tetragonal MgAs8Sn2 (P4/mmm, no. 123); ML-r²SCAN; R at λ = 650 nm: 58.2 %
tetragonal SrNi8In4 (I4/mmm, no. 139); ML-r²SCAN; volume-normalised absorption cross-section of a small spherical particle in water over 400–700 nm: 21.0 μm²/μm³